Machine-learning estimates, not calculations

Crystal & Space group & System & Functional & Remark & Result \\
\hline
h-BN & P63/mmc & P on B's site next to interstitial Mn & surrogate hybrid DFT (HSE06) & shallow levels aren't counted & charge-state transition level (0/+1) referenced to the VBM 3.11 eV \\
beta-Si3N4 & P63/m & Na on Si's site next to Sn on Si's site & surrogate hybrid DFT (HSE06) & shallow levels aren't counted & charge-state transition level (−3/−2) referenced to the VBM 2.65 eV \\